Machine-learning estimates, not calculations

When hexagonal Ta₂AlC(0001) covered by hexagonal NbN(101̄1) is calculated with estimated r2SCAN+rVV10, the work of separation is 4.62 J/m².

We ran estimated r2SCAN+rVV10 on tetragonal MoSi₂(001) covered by cubic Laves phase MgCu₂(110) and found that its work of separation is 3.11 J/m².

We ran estimated r2SCAN+rVV10 on orthorhombic PtGe(101) covered by cubic AuZn(100) and found that its work of separation is 2.54 J/m².

We ran estimated r2SCAN+rVV10 on Fm-3m CoSi2(110) on I41/amd ZrSiO4(100) (remark: this method failed a lab check: work of separation) and found that its work of separation is 1.03 J/m².

When P63/mmc Pt2Si3(0001) on P-1 HfZrO4(101) [baddeleyite (-101)] is calculated with estimated r2SCAN+rVV10 (remark: this method failed a lab check: work of separation), the work of separation is 1.67 J/m².

We ran estimated r2SCAN+rVV10 on rhombohedral Al₂O₃(011̄2) covered by trigonal Ta₂C(101̄0) (remark: this method failed a lab check: work of separation) and found that its work of separation is 2.35 J/m².

When TiO₂(112) (I4₁/amd) covered by cubic Cu₃TaSe₄(110) is calculated with estimated r2SCAN+rVV10, the work of separation is 0.39 J/m².

When Im-3m W(100) on I4/mmm SrGa4(101) is calculated with estimated r2SCAN+rVV10, the work of separation is 3.81 J/m².

When tetragonal CaHI(001) covered by hexagonal Ti(101̄1) is calculated with estimated r2SCAN+rVV10 (remark: this method failed a lab check: work of separation), the work of separation is 0.58 J/m².

When I4/mmm TaNi2(110) on P-421m BaTe3(100) is calculated with estimated r2SCAN+rVV10 (remark: this method failed a lab check: work of separation), the work of separation is 2.6 J/m².

We ran estimated r2SCAN+rVV10 on cubic Ge(111) covered by cubic LaNi₂(111) (remark: this method failed a lab check: work of separation) and found that its work of separation is 2.15 J/m².

When Pnma Cr3C(001) on Pm-3m YZn(100) is calculated with estimated r2SCAN+rVV10, the work of separation is 3.53 J/m².

We ran estimated r2SCAN+rVV10 on hexagonal AlN(0001)A covered by B2 NdHg(111) (remark: this method failed a lab check: work of separation) and found that its work of separation is 2.95 J/m².

When rhombohedral RbHoS₂(0001) covered by orthorhombic WTe₂(001) is calculated with estimated r2SCAN+rVV10 (remark: this method failed a lab check: work of separation), the work of separation is 0.22 J/m².

We ran estimated r2SCAN+rVV10 on body-centered cubic V(110) covered by 413 MAX phase AlTi₄N₃(0001) and found that its work of separation is 5.01 J/m².

We ran estimated r2SCAN+rVV10 on P42/mnm CoF2(100) on P31c Si3N4(10-10) and found that its work of separation is 1.86 J/m².

We ran estimated r2SCAN+rVV10 on In(101) deposited on Ti-terminated PbTiO₃(100) (tetragonal perovskite structure) (remark: this method failed a lab check: a work of adhesion's change between two substrates) and found that its work of separation is 0.65 J/m².

When monoclinic InTaO₄(010) covered by D8m V₅Si₃(101) is calculated with estimated r2SCAN+rVV10 (remark: this method failed a lab check: work of separation), the work of separation is 2.6 J/m².

When cubic Cu₃TaSe₄(100) covered by cubic CsPbCl₃(100) is calculated with estimated r2SCAN+rVV10, the work of separation is 0.57 J/m².

When tetragonal TiSb₂(110) covered by L12 TmIn₃(100) is calculated with estimated r2SCAN+rVV10, the work of separation is 1.77 J/m².

We ran estimated r2SCAN+rVV10 on Al(111) deposited on Mo-terminated Mo₃Si(110) (A15 structure) (remark: this method has passed no lab check, and failed one on pairs that react) and found that its work of separation is 4.25 J/m².

We ran estimated r2SCAN+rVV10 on P42/mnm IrO2(110) on Ccce AuSn4(010) and found that its work of separation is 2.07 J/m².

When I4/mmm Y2BiO2(103) on Fm-3m Rh(110) is calculated with estimated r2SCAN+rVV10, the work of separation is 2.37 J/m².

We ran estimated r2SCAN+rVV10 on tetragonal Co₂B(101) covered by tetragonal BaNb₄O₆(100) and found that its work of separation is 3.75 J/m².

We ran estimated r2SCAN+rVV10 on stannite-type Cu₂CdSnTe₄(101) covered by face-centered cubic Pd(110) (remark: this method failed a lab check: work of separation) and found that its work of separation is 2.7 J/m².

When monoclinic Al₂O₃(100) covered by cubic Pd₃Sn(100) is calculated with estimated r2SCAN+rVV10 (remark: this method failed a lab check: work of separation), the work of separation is 0.97 J/m².

We ran estimated r2SCAN+rVV10 on Pm-3m Ti3InN(100) on F-43m CdTe(100) (remark: this method failed a lab check: work of separation) and found that its work of separation is 1.77 J/m².

When cubic Pd₃Sn(110) covered by hexagonal MoP(101̄0) is calculated with estimated r2SCAN+rVV10, the work of separation is 3.03 J/m².

When C2/m CoGe(001) on Fm-3m NaCl(100) is calculated with estimated r2SCAN+rVV10 (remark: this method failed a lab check: work of separation), the work of separation is 0.87 J/m².

We ran estimated r2SCAN+rVV10 on hexagonal MoSe₂(0001) covered by antiperovskite Ti₃AlC(111) (remark: this method failed a lab check: work of separation) and found that its work of separation is 1.5 J/m².

When Fd-3m YRh2(100) on P63/mmc Mg(0001) is calculated with estimated r2SCAN+rVV10, the work of separation is 2.48 J/m².

We ran estimated r2SCAN+rVV10 on Ag(111) deposited on YAlO₃(001) (orthorhombic perovskite structure) (remark: this method failed a lab check: a work of adhesion's change between two substrates) and found that its work of separation is 0.85 J/m².